Machine-learning estimates, not calculations

With surrogate r2SCAN+rVV10, we obtain for the α-Zn2SiO4 (11-20)/rhombohedral ZnTiO3 (10-14) interface a work of separation (WoS) of 1.45 J/m².
With surrogate r2SCAN+rVV10, we obtain for La (001) on an OsB2 (210) substrate (remark: this method has passed no lab check, and failed one on pairs that react) an interfacial cleavage energy of 3.17 J/m².
With surrogate r2SCAN+rVV10, we obtain for the tetragonal CuAu (001)/orthorhombic CuTe (001) interface a work of separation (WoS) of 1.43 J/m².
Calculations on the tetragonal Ni3P (110)/tetragonal Sr2Nb5O9 (001) interface with surrogate r2SCAN+rVV10 yield a work of separation (WoS) of 1.48 J/m².
Calculations on the orthorhombic Ag2BaSnSe4 (010)/orthorhombic Ag2BaSnS4 (010) interface with surrogate r2SCAN+rVV10 yield a work of separation (WoS) of 0.85 J/m².
Calculations on the hexagonal WC (10-11)/cubic CeO2 (111) interface with surrogate r2SCAN+rVV10 (remark: this method failed a lab check: work of separation) yield a work of separation (WoS) of 2.64 J/m².
Calculations on the cubic ZrC (100)/cubic SrTiO3 (100) interface with surrogate r2SCAN+rVV10 (remark: this method failed a lab check: work of separation) yield a work of separation (WoS) of 1.62 J/m².
Calculations on the hexagonal Cd (10-11)/enargite-type Cu3PSe4 (010) interface with surrogate r2SCAN+rVV10 (remark: this method failed a lab check: work of separation) yield a work of separation (WoS) of 0.79 J/m².